Properties predicted by machine learning for known or invented materials:

bilayer PbBi2Te2S2; ML-r2SCAN+rVV10 (remark: this method failed a lab check); interfacial work of separation 0.291 J/m^2
a-SiTiO4/GaSb insulator-semiconductor interface; ML-r2SCAN with hybrid band edges (remark: a learned potential made the glass; this method failed a lab check); conduction band offset (SiTiO4 relative to GaSb) 1.59 eV
amorphous SiO2/HfO2 with an oxide layer of 75% Pa and 25% W; ML-DFT-r2SCAN (remark: a learned potential made the glass; this method failed a lab check; the HfO2 is largely crystalline); shift in threshold voltage -0.237 V
Rb3VTe in Cm, (010) surface; ML-r2SCAN+rVV10; valence band maximum below the vacuum level 2.17 eV
C4H10O6Zn in C2/c, Sm on Zn's site; ML-r2SCAN with HSE06 band edges (remark: further charges may be stable; 4f levels left out); E(+/0) - E_VBM 4.77 eV
amorphous Sn0.8Y0.2O1.38N0.35 on GaN; ML-r2SCAN with hybrid band edges (remark: a learned potential made the glass; this method failed a lab check); conduction band offset (Sn0.8Y0.2O1.38N0.35 relative to GaN) -0.71 eV
BaSr3H8O2 in R-3m, No. 166; ML-DFT-r2SCAN; valence-band hole effective mass 0.94 m_0
strontium zinc molybdenum oxide Sr2ZnMoO6 in C2/m, No. 12, La dopant on a Sr site (La_{Sr}); ML-DD-RSH-CAM (remark: further charges may be stable); E(+/0) - E_VBM 3.72 eV
TiS3 monolayer/HfSiS; ML-r2SCAN+rVV10; unrelaxed interfacial cleavage energy 0.33 J/m^2
calcium platinum silicide CaPt3Si2 in P4/mmm, No. 123; ML-DFT-r2SCAN; elastic shear modulus 46.0 GPa
InP3 on AlGaAs2(001); ML-DFT-r2SCAN; γ_int 0.74 J/m^2
interface of LaAl0.5Lu0.5O3 with PbSnO3 (substrate: NdScO3(001)); an ML model of a dielectric-dependent hybrid + spin-orbit coupling (remark: this method failed a lab check); conduction band step from LaAl0.5Lu0.5O3 to PbSnO3 -3.07 eV